Values estimated by a neural network for possibly hypothetical materials (not first-principles results)

Sn replacing Te in ordered MgSe$_{0.2}$Te$_{0.8}$ (space group I4/mmm) (in the growth that favours it most) was studied in ML-r²SCAN with HSE06 band edges (remark: further charges may be stable), where its defect formation enthalpy with the Fermi energy at midgap equals 1.47 eV.
Within ML-r²SCAN+rVV10, the (100) surface of BeGeAs2 (space group I-42d) is found to have a surface energy γ of 1.15 J m-2.